ML-r²SCAN gives LaAlBAu6 (Fm-3m, No. 225) a resistivity ρ at 300 K of 40.6 μΩ-cm.

an ML model of a dielectric-dependent hybrid + spin-orbit coupling predicts that the NaTaO3/KTa0.5Nb0.5O3 interface on CaTiO3(001) (remark: this method failed a lab check) has an Ev(first layer) - Ev(second layer) of -0.26 eV.

ML-r²SCAN predicts that Sr2VIr2 (P4/mbm, No. 127) has a plasma frequency ωp of 2.62 eV.

ML-PBEsol+U predicts that Fr6Cs6SOF8 (Cmm2, No. 35) has a high-frequency dielectric constant ε∞ of 3.17.